Surrogate-model predictions for real and hypothetical materials.

ML-r2SCAN+rVV10 run on a-SrO-ZrO₂-Al₂O₃-SiO₂ (molar ratio 37.2:32.6:16.3:14) (remark: a learned potential made the glass) finished: ΔEf = -3.4 eV atom⁻¹
ML-r2SCAN+rVV10 run on triclinic K₂NpSe₃ (P-1), T/K = 300 finished: kL (no isotope scattering) = 1.6 W m-1 K-1
ML-r2SCAN with HSE06 band edges run on YIr on ZnO(10-10) (remark: this method failed a lab check) finished: n-type Schottky barrier = -0.2 eV
ML-r2SCAN+rVV10 with HSE06 band edges run on monoclinic Sr₂CaAl₂P₄ (C2/m), Pm_Ca defect (remark: further charges may be stable; 4f levels left out) finished: charge-state transition level (0/+) referenced to the VBM = 1.1 eV